Estimates for ideal, clean interfaces

Q: What does estimated r²SCAN+rVV10 give for VNi3(101)/Ni(111)?
A: The work of separation W_sep is 4.99 J/m².

Task: estimate the estimated r²SCAN+rVV10 result for Hf5Si3(10-10)/NdPt2(100).
Answer: work of separation W_sep 3.82 J/m²

Q: What does estimated r²SCAN+rVV10 give for a Rh(001) coating on Ti2N(110) (anti-rutile type) (remark: this method has passed no lab check, and failed one on pairs that react)?
A: The work of separation W_sep is 4.89 J/m².

Q: What does estimated r²SCAN+rVV10 give for Na(110)/LaBr3(10-10) (remark: this method failed a lab check: work of separation)?
A: The work of separation W_sep is 0.42 J/m².

Q: What does estimated r²SCAN+rVV10 give for RuAl(110)/Pt2Ge3(100)?
A: The work of separation W_sep is 3.24 J/m².

Q: What does estimated r²SCAN+rVV10 give for Cu3Au(110)/YPt2(110)?
A: The work of separation W_sep is 3.62 J/m².

Q: What does estimated r²SCAN+rVV10 give for P63mc Ru7B3(10-10) on R-3c RhF3(10-14) (remark: this method failed a lab check: work of separation)?
A: The work of separation W_sep is 3.39 J/m².

Q: What does estimated r²SCAN+rVV10 give for VN(100)/V(111)?
A: The work of separation W_sep is 3.89 J/m².

Q: What does estimated r²SCAN+rVV10 give for TiC(100)/ZrCoBi(100) (remark: this method failed a lab check: work of separation)?
A: The work of separation W_sep is 2.04 J/m².

Task: estimate the estimated r²SCAN+rVV10 result for V3Sb(100)/TiSi2(001) [Cmcm].
Answer: work of separation W_sep 3.14 J/m²

Task: estimate the estimated r²SCAN+rVV10 result for Pm-3m TbHg(100) on Fm-3m BaF2(111) (remark: this method failed a lab check: work of separation).
Answer: work of separation W_sep 0.74 J/m²

Q: What does estimated r²SCAN+rVV10 give for V3B2(201)/CsF(110) (remark: this method failed a lab check: work of separation)?
A: The work of separation W_sep is 0.95 J/m².

Q: What does estimated r²SCAN+rVV10 give for Tc(0001)/SrAl4O7(100) (remark: this method failed a lab check: work of separation)?
A: The work of separation W_sep is 1.07 J/m².

Q: What does estimated r²SCAN+rVV10 give for Mo2N(001)/SrSi6N8(110) (remark: this method failed a lab check: work of separation)?
A: The work of separation W_sep is 2.88 J/m².

Q: What does estimated r²SCAN+rVV10 give for Pnnm FeSe2(010) on Pnma LaLuO3(001)?
A: The work of separation W_sep is 0.79 J/m².

Q: What does estimated r²SCAN+rVV10 give for I4/m Nb5Se4(110) on P-3m1 PtSe2(0001)?
A: The work of separation W_sep is 0.64 J/m².